{"formula": "ordered Sr0.5Ca0.5Zn0.5Hg0.5O2", "sg": "P-1, #2", "xc": "ML-r2SCAN shifted to the HSE06 gap", "optical absorption edge at 10 μm⁻¹ (direct transitions only) [eV]": 4.26}